Predictions of a model fitted to DFT for real and hypothetical materials

With ML-r2SCAN meta-GGA, we obtain for IrSiV6 (Pm-3, cubic) (remark: without LO-TO splitting) a highest zone-center phonon of 386 cm-1. With ML-r2SCAN+U, we obtain for Ca6O8VZn (P-1, triclinic) (remark: without LO-TO splitting) a highest zone-center phonon of 519 cm-1. With ML-r2SCANh, we obtain for Cu2O4SiSn (P3_121, trigonal) (remark: without LO-TO splitting) a highest zone-center phonon of 997 cm-1. Calculations on Fe2GaRu (P4/mmm, tetragonal) with ML-r2SCAN meta-GGA (remark: without LO-TO splitting) yield a highest zone-center phonon of 276 cm-1. Calculations on Ga2GeTe (F-43m) with ML-HSEsol (remark: without LO-TO splitting) yield a highest zone-center phonon of 280 cm-1. Calculations on AgMoO6Re (P2_12_12, orthorhombic) with ML-r2SCAN+rVV10 (remark: without LO-TO splitting) yield a highest zone-center phonon of 958 cm-1. With ML-r2SCAN+rVV10, we obtain for Se5Sn2 (P1, triclinic) (remark: without LO-TO splitting) a highest zone-center phonon of 261 cm-1. With ML-r2SCAN+U, we obtain for VCo2NO8 (R-3m) (remark: without LO-TO splitting) a highest zone-center phonon of 1241 cm-1. Calculations on Er2S4Sr (Pnma, orthorhombic) with ML-r2SCAN meta-GGA (remark: without LO-TO splitting) yield a highest zone-center phonon of 341 cm-1. Calculations on BaZn3Se4 (P3m1) with ML-r2SCAN meta-GGA (remark: without LO-TO splitting) yield a highest zone-center phonon of 244 cm-1. Calculations on Ge2Si (C2/m, monoclinic) with ML-r2SCAN meta-GGA (remark: without LO-TO splitting) yield a highest zone-center phonon of 438 cm-1. Calculations on S5Sc2Ti (Pnma, orthorhombic) with ML-r2SCAN meta-GGA (remark: without LO-TO splitting) yield a highest zone-center phonon of 409 cm-1.